ML-r2SCAN+rVV10 predicts that HPtSb6 in C2/m, no. 12 has a v_F,rms of 5.0 ×10⁵ m/s.
ML-r²SCAN gives Hf2Ni2Rh2ZnY in P-4m2 a v_F,rms of 4.8 ×10⁵ m/s.
ML-r²SCAN gives MoPd6Cu in P4/mmm, no. 123 a v_F,rms of 3.2 ×10⁵ m/s.
ML-r²SCAN gives Te3Mg2 in P-3m1 a v_F,rms of 6.1 ×10⁵ m/s.
ML-r²SCAN predicts that Ca2Y4Sc5In6Ag4 in Imm2, no. 44 has a v_F,rms of 2.4 ×10⁵ m/s.
ML-r2SCAN+rVV10 gives Ba8NiAg2 in C2/m a v_F,rms of 2.4 ×10⁵ m/s.
ML-r²SCAN predicts that NdZnGa3 in I-4m2 has a v_F,rms of 7.0 ×10⁵ m/s.
ML-r²SCAN predicts that Ta12BeZn2Pd8S16 in I-4, no. 82 has a v_F,rms of 1.7 ×10⁵ m/s.
ML-r²SCAN gives MgScGa12Ge2 in Pmma, no. 51 a v_F,rms of 8 ×10⁵ m/s.
ML-r2SCAN+rVV10 predicts that BaBiSbTe3 in Cmcm has a v_F,rms of 5.6 ×10⁵ m/s.
ML-r²SCAN gives LaPdAgAl in R3m, no. 160 a v_F,rms of 5.4 ×10⁵ m/s.
ML-r²SCAN predicts that Ni2NbHf in Fm-3m, no. 225 has a v_F,rms of 3.8 ×10⁵ m/s.
ML-r²SCAN gives Y2NiCu2 in R-3m a v_F,rms of 4.5 ×10⁵ m/s.
ML-r²SCAN gives Sr2RhO4 in Cmmm, no. 65 a v_F,rms of 1.5 ×10⁵ m/s.
ML-r²SCAN predicts that Sc6Fe4NiSn12Rh in R3m, no. 160 has a v_F,rms of 3.0 ×10⁵ m/s.
ML-r²SCAN gives FeMg in P21/m, no. 11 a v_F,rms of 4.4 ×10⁵ m/s.
ML-r²SCAN predicts that CuRhSe4 in C2/m, no. 12 has a v_F,rms of 4.6 ×10⁵ m/s.
ML-r²SCAN gives Yb3Ni3Ga8 in Immm, no. 71 a v_F,rms of 2.7 ×10⁵ m/s.
ML-r²SCAN gives NbSn3 in Cmce, no. 64 a v_F,rms of 4.2 ×10⁵ m/s.
ML-r²SCAN predicts that Ti2Si9P6Pt10W3 in Pmc21 has a v_F,rms of 4.0 ×10⁵ m/s.
ML-r2SCAN+rVV10 predicts that NiMo2S4 in P-3m1, no. 164 has a v_F,rms of 2.5 ×10⁵ m/s.
ML-r²SCAN gives AgSrIn6 in Pmm2, no. 25 a v_F,rms of 9 ×10⁵ m/s.
ML-r²SCAN gives U3Fe7Co10Ni4 in I4/mmm, no. 139 a v_F,rms of 2.1 ×10⁵ m/s.
ML-r²SCAN gives Sc5GaGe2 in I4/mcm, no. 140 a v_F,rms of 1.9 ×10⁵ m/s.